Output of a DFT surrogate for possibly hypothetical materials (not first-principles results)

- Hf7Zn in P4/mmm: ML-DFT-r2SCAN ħω_p (max) 3.59 eV
- Ba2AgNbS5 in Cmc21: ML-DFT-r2SCAN ħω_p (max) 0.80 eV
- Ta-Ga-Fe-Ag compound TaGa3Fe6Ag2 in P42/nnm: ML-DFT-r2SCAN ħω_p (max) 3.94 eV
- vanadium palladium silicide (VPd2Si2) in R3m: ML-DFT-r2SCAN ħω_p (max) 3.23 eV
- scandium magnesium germanide (ScMg14Ge) in P4/mmm: ML-DFT-r2SCAN ħω_p (max) 4.76 eV
- bismuth cobalt silicide (Bi3Co2Si4) in C2/m: ML-DFT-r2SCAN ħω_p (max) 4.49 eV
- BaSnZn2In2 in P3m1: ML-DFT-r2SCAN ħω_p (max) 3.55 eV
- La2PbIr3Sb4 in P-4m2: ML-DFT-r2SCAN ħω_p (max) 3.63 eV